Predictions of a model fitted to DFT for materials that may not exist (not first-principles results).

With ML-DFT (r2SCAN), we obtain for melt-quenched amorphous Cu–La–Co (74 at.% Cu, 19 at.% La and 7 at.% Co) (remark: a learned potential made the glass) an average coordination number of 11.
Calculations on amorphous Nb12Sb6S65Se17 with ML-r2SCAN+rVV10 (remark: a learned potential made the glass) yield an average coordination number of 3.
With ML-DFT (r2SCAN), we obtain for glassy Zr–W–N (49 at.% Zr, 5 at.% W and 46 at.% N) (remark: a learned potential made the glass) an average coordination number of 10.
Calculations on glassy Ga–Ge–S (20 at.% Ga, 5 at.% Ge and 75 at.% S) with ML-r2SCAN+rVV10 (remark: a learned potential made the glass) yield an average coordination number of 3.
With ML-DFT (r2SCAN), we obtain for melt-quenched amorphous Fe–Si (82 at.% Fe and 18 at.% Si) (remark: a learned potential made the glass) an average coordination number of 13.
Calculations on amorphous Ge61Ag9S20Se10 with ML-r2SCAN+rVV10 (remark: a learned potential made the glass) yield an average coordination number of 4.
With ML-DFT (r2SCAN), we obtain for melt-quenched amorphous Fe–Zr–Si (81 at.% Fe, 10 at.% Zr and 9 at.% Si) (remark: a learned potential made the glass) an average coordination number of 13.
Calculations on amorphous Co64Al27B9 with ML-DFT (r2SCAN) (remark: a learned potential made the glass) yield an average coordination number of 12.
With ML-r2SCAN+rVV10, we obtain for glassy Sn–Ge–As–Se (12 at.% Sn, 5 at.% Ge, 61 at.% As and 22 at.% Se) (remark: a learned potential made the glass) an average coordination number of 3.
Calculations on amorphous C30K51Cu19 at 3.075 g/cm³ with ML-r2SCAN+rVV10 (remark: a learned potential made the glass; the potential biases the coordination) yield an average coordination number of 6.
With ML-r2SCAN+rVV10, we obtain for glassy Ge–As–Se (26 at.% Ge, 47 at.% As and 27 at.% Se) (remark: a learned potential made the glass) an average coordination number of 3.
Calculations on amorphous Sb23Te77 with ML-r2SCAN+rVV10 (remark: a learned potential made the glass) yield an average coordination number of 3.